Estimates from a network trained on simulations for possibly hypothetical materials (not first-principles results)

CuMn₃Cr₈S₁₆ (0001) (R3m) by ML-r²SCAN -> *NH₃ adsorption energy ΔE from r2SCAN -1.4 eV
Mg₃MnNiO₆ (101̄) (P2₁) by an ML model of the study of adsorption in HSE06+D4 (starting from r2SCAN's structures) -> H adsorption energy (HSE06+D4) -1.4 eV